Surrogate-model predictions

compound & space group & case & functional & remark & result \\
\hline
ZrSiO4 & I41/amd & first-neighbour pair formed by Re occupying one Zr site and the Ga-on-O substitution & ML-predicted HSE06 & shallow levels aren't counted & ε(0/-1) referenced to the valence band edge 4.39 eV \\
bulk 2H-MoS2 & - & lutetium on the molybdenum site beside substitutional lanthanum on the molybdenum sublattice & ML-predicted HSE06 & shallow levels aren't counted & +1/0 ionization level above the VBM 0.02 eV \\
bixbyite Sc2O3 & - & nearest-neighbour pair of In at a site normally held by Sc and In occupying one Sc site & ML-HSE06 & shallow levels aren't counted & ε(+1/0) above the valence band maximum 0.27 eV \\
α-Al2O3 & - & Y occupying one Al site immediately neighbouring the Ba_Al substitutional defect & ML-estimated HSE06 & shallow levels aren't counted & position of the +1/0 level above the VBM 1.18 eV \\
Hf0.5Zr0.5O2 in hafnia's polar orthorhombic form, with Hf and Zr in alternate (001) planes & - & W substituting for Hf paired with a single Al atom replacing Hf at nearest-neighbour distance & ML-estimated HSE06 & shallow levels aren't counted & ε(-2/-4) above the valence band maximum 5.08 eV \\
InGaZnO4 & P2/m & Sn at a site normally held by Ga adjacent to a single Sb atom replacing Ga, an ordered alloy & estimated HSE06 & shallow levels aren't counted & +3/+2 level, VBM-referenced 2.89 eV \\
m-ZrO2 & - & Cd_Zr-Y_Zr complex & estimated HSE06 & shallow levels aren't counted & (0/-1) level measured from the valence band maximum 0.84 eV \\
w-AlN & - & P at an Al site paired with an extra, interstitial Li atom & ML-estimated HSE06 & shallow levels aren't counted & +3/+1 ionization level above the VBM 3.05 eV \\
fluorite CeO2 & - & Re on the Ce sublattice adjacent to a single Sc atom replacing Ce & ML-estimated HSE06 & shallow levels aren't counted & transition level above valence band (-2/-3) 3.48 eV \\
3C-SiC & - & substitutional chlorine on the carbon sublattice beside substitutional carbon on the silicon sublattice & ML-predicted HSE06 & shallow levels aren't counted & +1/0 level relative to the VBM 2.19 eV \\
cubic BN & - & Cl on N's site next to interstitial C & surrogate HSE06 & shallow levels aren't counted & transition level above valence band (+1/0) 2.96 eV \\
hexagonal GaN & - & Li_i interstitial beside interstitial H & ML-predicted HSE06 & shallow levels aren't counted & ε(+2/0) referenced to the valence band edge 2.21 eV \\
ferroelectric orthorhombic HfO2 & - & Al_Hf-Sn_Hf complex & ML-predicted HSE06 & shallow levels aren't counted & +2/+1 level relative to the VBM 0.38 eV \\
zinc-blende ZnSe & - & Ga_Zn-Cl_i pair & estimated HSE06 & shallow levels aren't counted & position of the +1/0 level above the VBM 0.33 eV \\
zinc-blende GaAs & - & Co interstitial paired with a Na atom at an interstitial site & ML-HSE06 & shallow levels aren't counted & transition level above valence band (+2/0) 1.27 eV \\
diamond & - & B-on-C substitution directly beside Ga substituting for C & surrogate HSE06 & shallow levels aren't counted & -1/-2 thermodynamic level (from VBM) 3.95 eV \\
bixbyite In2O3 & Ia-3 & Re_In-Ni_i pair & estimated HSE06 & shallow levels aren't counted & (+4/+3) level measured from the valence band maximum 1.29 eV \\
zinc-blende ZnS & F-43m & P in place of one Zn atom beside Ca in place of one Zn atom & estimated HSE06 & shallow levels aren't counted & transition level above valence band (+1/-1) 2.31 eV \\
quartz (SiO2) & P3221 & Sr replacing a Si atom paired with a vacancy on the Si site & estimated HSE06 & shallow levels aren't counted & transition level above valence band (+1/0) 1.27 eV \\
anatase (TiO2) & - & Nb occupying one Ti site immediately neighbouring Fe occupying one Ti site & ML-predicted HSE06 & shallow levels aren't counted & (+1/0) level measured from the valence band maximum 1.38 eV \\
zinc-blende GaP & F-43m & Mo on Ga's site next to Se on P's site & estimated HSE06 & shallow levels aren't counted & transition level above valence band (+1/0) 1.22 eV \\
zircon-type HfSiO4 & - & N substituting for O in the first coordination shell of F at an interstitial site & estimated HSE06 & shallow levels aren't counted & +2/+1 level relative to the VBM 1.48 eV \\
fluorite CaF2 & - & N atom occupying a F site paired with a C interstitial & ML-predicted HSE06 & shallow levels aren't counted & energy of the 0/-1 transition above the valence band top 6.14 eV \\
beta-Ga2O3 & C2/m & 1NN complex of Si at a site normally held by Ga with substitutional P on the O site & ML-HSE06 & shallow levels aren't counted & thermodynamic charge transition level (+2/0) from the valence band 2.13 eV \\
sinoite (Si2N2O) & - & nearest-neighbor pair of tungsten on the silicon site and substitutional oxygen on the nitrogen sublattice & surrogate HSE06 & shallow levels aren't counted & ε(+2/+1) above the valence band maximum 1.54 eV \\
zinc-blende CdTe & - & first-neighbour pair formed by substitutional Ge on the Cd site and Sb on the Cd sublattice & ML-estimated HSE06 & shallow levels aren't counted & ε(+3/+1) above the valence band maximum 0.57 eV \\
tetragonal rutile SnO2 & - & substitutional Sr on the Sn site as a nearest neighbour of Ti substituting for Sn & ML-HSE06 & shallow levels aren't counted & transition level above valence band (-1/-2) 1.52 eV \\
diamond cubic Si & Fd-3m & nearest-neighbor pair of a sodium atom at an interstitial site and cadmium replacing a silicon atom & ML-HSE06 & shallow levels aren't counted & 0/-1 level, VBM-referenced 0.46 eV \\
α-SnO & P4/nmm & complex of Si substituting for Sn and the C interstitial at nearest-neighbour separation & estimated HSE06 & shallow levels aren't counted & transition level above valence band (+2/0) 0.53 eV \\
rock-salt MgO & - & In at a site normally held by Mg in the first coordination shell of an extra N atom between lattice sites & ML-HSE06 & shallow levels aren't counted & transition level for +1/0 relative to the VBM 2.52 eV \\
SiGe, ordered as zinc blende (the real alloy is random) & - & P_Si-K_i pair & surrogate HSE06 & shallow levels aren't counted & transition level above valence band (+2/0) 0.84 eV \\
bulk 2H-WSe2 & - & Si in place of one W atom beside a S atom occupying a Se site & surrogate HSE06 & shallow levels aren't counted & location of ε(-1/-2) above the valence band edge 0.78 eV \\